Al0.125Ga0.875As/In0.9375Ga0.0625P on GaAs(110) by ML-HSE06 + spin-orbit coupling (remark: this method failed a lab check) -> conduction band offset ΔE_c (positive if lower in Al0.125Ga0.875As) -0.17 eV